Calculated results with some random noise added

Crystal & Case & Method & Remark & E(-2/-3) - E$_{VBM}$ [eV] \\
\hline
monoclinic ZrO$_2$ & Si$_\text{Zr}$–Ca$_\text{Zr}$ complex & approximate HSE06 hybrid DFT & some electrons of Ca_Zr–Si_Zr(-3) may be the host's own & 5.17 \\